# Properties predicted by machine learning for possibly hypothetical materials (not simulated directly)

Compound  Space group  Theory  Predicted bandgap [eV]
(NH4)2Sc2(CO3)(C2O4)3·2H2O  P-1  ML-HSE06 hybrid DFT  5.13
Ga6Ba2Ge9Sb2  F-43m  ML-HSE06 hybrid DFT  0.47
Ca36Br11Te18H  C2  ML-HSEsol  0.19
V3Mg5RbO13  P6_3mc  ML-HSE06 hybrid DFT  5.09
CdThAsN  R-3m  ML-HSE06 hybrid DFT  1.41
CrHg5S8  P-1  ML-HSE06 hybrid DFT  0.93
GeIr2O6  Cmm2  ML-HSE06 hybrid DFT  0.29
CuCo2CdNp2O10  C2/c  ML-HSE06 hybrid DFT  2.55
In5As11O24  C2  ML-GW (G₀W₀@r2SCAN)  4.83
SrZn7Se8  F-43m  ML-DD-RSH-CAM with spin-orbit coupling  2.61
lanthanum(III) telluride  P-3m1  ML-HSE06 hybrid DFT  1.85
Be3AlO7GeH  P1  ML-HSE06 hybrid DFT  6.54